Estimated by a model fitted to DFT

At the ML-estimated HSE06 level, Hf on C's site next to interstitial Li in 4H-SiC (P63mc) shows an association energy for neutral pair from neutral constituents (isolated defects minus complex) of 0.71 eV.
At the ML-predicted HSE06 level, an O vacancy neighboring the Be interstitial in ferroelectric orthorhombic HfO2 (remark: shallow levels aren't counted) shows a (2+/0) thermodynamic transition level above the valence band edge of 4.52 eV.